Estimates, from a fitted model

# ML-estimated low-frequency dielectric constant; ML-estimated thermal conductivity [W/(m K)]
Sr₂MgTi₂O₇ (strontium magnesium titanium oxide), 54 2.43
Pb₂Au₂O₇ (lead gold oxide), 12.7 4.36
LiAlC (lithium aluminum carbide), 13.8 26.1
Ba₂Mg₀.₇Zn₀.₃MoO₆ (Fm3̄m), 21.9 2.83
CeMnB₅O₁₀, 9.1 5.3
CeAg8Se6, 17.8 0.304
Sr₂PrNbO₆ (strontium praseodymium niobium oxide), 32.6 1.71
Sr₂TbNbO₆ (strontium terbium niobium oxide), 28.9 2.23
Li₃SbB₀.₀₅₃₁Al₀.₀₀₅₉O₄.₀₈₉, 10.6 3.53
CaICl, 6.5 1.63
Sr₃P₃BrO₁₀, 8.0 1.49
K3.6Cs0.4CuP6H8O22, 5.2 2.22
Pb0.96Sn0.04Te (Fm-3m), 413 1.86
Hf₂O₈PdSr₂, 15.6 2.40
Ba2YbNbFe0.0169Al0.0011O6.04, 34.5 3.04
Sr3Er2O5H2 (I4/mmm), 17.7 2.29
MgMnTe₂ (magnesium manganese telluride), 9.1 2.97
CaCo₄Hg₂O₉ (calcium cobalt mercury oxide), 15.3 3.56
Cs2ReCCl5O (Pna21), 5.6 0.56
Ca₄LaY₃O₁₀ (calcium lanthanum yttrium oxide), 19.4 1.67
Sr4AlSbO8, 14.6 1.83
Mg₀.₉₁V₂Zn₀.₀₉O₆ (magnesium vanadium zinc oxide), 11.3 3.80
Ba4Sr3Ti2As2O8, 20.2 1.40
DyTiTaSe₆ (dysprosium titanium tantalum selenide), 35.7 1.36